Rough figures, taken from calculations and perturbed at random

approximate HSE06 run on monoclinic HfO2 (P21/c), In replacing a Hf atom next to an Y_Hf substitution (remark: the host may rearrange around In_Hf–Y_Hf(0)) finished: reaction energy gain for In_Hf(0) + Y_Hf(0) → In_Hf–Y_Hf(0) = 1.12 eV